Surrogate-model predictions

Crystal & Functional & Remark & Work of separation [J/m²] \\
\hline
cubic CeO2 (111) on a cubic ZnS (111)A substrate & estimated r²SCAN+rVV10 & - & 1 \\
body-centered cubic W (110) on a sulvanite-type Cu3VSe4 (100) substrate & estimated r²SCAN+rVV10 & this method failed a lab check: work of separation & 1.7 \\
Pm-3m LaPb3(111) on P-3m1 CaMg2As2(0001) & estimated r²SCAN+rVV10 & this method failed a lab check: work of separation & 0.7 \\
cubic ZrMo2 (110) on an orthorhombic Sr3P4 (010) substrate & estimated r²SCAN+rVV10 & this method failed a lab check: work of separation & 2.6 \\